Throughout this document, values are a machine-learned model's estimates of what the named functional would produce, not calculations or measurements. Some random noise has been added.

Based on surrogate HSE06, the pairing energy (isolated neutral defects minus neutral pair, positive if bound) for Cu at an interstitial site immediately neighbouring the Zn monovacancy in zinc-blende ZnTe is estimated at 3.2 eV.
Applied to a pair of adjacent defects in GeO2 (P42/mnm) comprising the Cl_i defect and a single Mo interstitial, surrogate HSE06 gives the binding energy (cost of moving the two defects far apart, all species neutral) as 3.3 eV.
The binding energy (neutral pair relative to its separate neutral parts, positive if bound) that surrogate HSE06 assigns to a defect pair in rutile TiO2 with the N_O substitutional defect next to Si on the O sublattice is 0.9 eV.
System: the Bi_O substitutional defect adjacent to one As atom in place of a host Ge atom in GeO2 (P3121); functional: surrogate HSE06; neutral-pair binding energy: 2.81 eV.
For the pair binding strength (energy by which the neutral pair lies below its separate neutral constituents) for a defect pair in TiO2 (I41/amd) with the C interstitial next to interstitial W, the surrogate HSE06 value is about 3.0 eV.
